Learned estimates of DFT results for known or invented materials (not first-principles results).

| crystal | functional | free energy of solute segregation to grain boundaries [eV] |
|---|---|---|
| Rh host with Y solute at T = 400 K | ML-r²SCAN | -1.24 |
| Ag host with Fe solute at T = 400 K | ML-r²SCAN | -0.09 |
| F in Rh at 450 K | ML-r²SCAN | -1.43 |
| Se in Ag at 500 K | ML-r²SCAN | -0.34 |
| B in Ir at 700 K | ML-r²SCAN | -1.64 |
| Pt host with H solute at T = 500 K | ML-r²SCAN | -0.15 |
| Co host with H solute at T = 450 K | ML-r²SCAN | -0.24 |
| Al host with La solute at T = 850 K | ML-r²SCAN | -1.79 |
| Ga in Pt at 700 K | ML-r²SCAN | -0.09 |
| Co host with Mo solute at T = 800 K | ML-r²SCAN | -0.28 |
| Mn in Ni at 700 K | ML-r²SCAN | -0.21 |
| Ru in Al at 800 K | ML-r²SCAN | -0.47 |
| Ni host with Mg solute at T = 500 K | ML-r²SCAN | -0.58 |
| Cu host with Ti solute at T = 400 K | ML-r²SCAN | -0.48 |
| Co host with P solute at T = 600 K | ML-r²SCAN | -0.87 |
| Co host with Y solute at T = 750 K | ML-r²SCAN | -1.49 |